Surrogate-model predictions

Q: What does estimated HSE06 give for a H_i-Te_F pair in fluorite CaF2?
A: The binding energy (positive if they attract) (Fermi level at mid-gap) is 2.29 eV.

Q: What does ML-estimated r2SCAN give for palladium hopping between interstitial positions in Ge (space group Fd-3m) (diamond-cubic, 2+ charge state)?
A: The migration barrier is 0.46 eV.

Task: estimate the estimated HSE06 result for an O_Se-F_Se pair in 2H-WSe2 (remark: shallow levels aren't counted).
Answer: transition level above valence band (0/-1) 1.4 eV

Q: What does ML-estimated HSE06 give for a V_S-F_S pair in 2H-WS2 (space group P6_3/mmc)?
A: The binding energy (positive if they attract) (between neutral defects) is 0.28 eV.

Q: What does ML-predicted r2SCAN give for Sc migration by the interstitial mechanism in C (space group Fd-3m) (diamond-cubic, charge +3)?
A: The migration barrier is 2.35 eV.

Q: What does ML-estimated HSE06 give for cobalt hopping between interstitial positions in Sc2O3 (space group Ia-3) (bixbyite, neutral charge state)?
A: The migration barrier is 0.99 eV.

Q: What does ML-estimated HSE06 give for a Mn_i-Mg_Al pair in corundum (Al2O3) (remark: shallow levels aren't counted)?
A: The transition level below conduction band (+3/+2) is 6.94 eV.

Q: What does ML-estimated HSE06 give for a Zn_Mg-Ca_Mg pair in MgO (space group Fm-3m) (remark: shallow levels aren't counted)?
A: The transition level above valence band (+2/+1) is 0.09 eV.

Q: What does ML-predicted HSE06 give for a Mn_i-Pt_Si pair in diamond cubic Si?
A: The binding energy (positive if they attract) (Fermi level at mid-gap) is 1.27 eV.

Task: estimate the surrogate HSE06 result for Mg on Si's site next to Sn on Si's site in beta-Si3N4 (space group P63/m) (remark: shallow levels aren't counted).
Answer: transition level above valence band (-1/-2) 1.56 eV

Task: estimate the ML-predicted HSE06 result for Cl on Si's site next to O on C's site in 4H-SiC (space group P63mc).
Answer: binding energy (positive if they attract) (Cl_Si(+1) + O_C(+2) → Cl_Si–O_C(+3)) 0.68 eV

Q: What does ML-predicted HSE06 give for a Ti_Ga-P_N pair in wurtzite GaN (space group P6_3mc)?
A: The binding energy (positive if they attract) (P_N(0) + Ti_Ga(0) → P_N–Ti_Ga(0)) is 0.19 eV.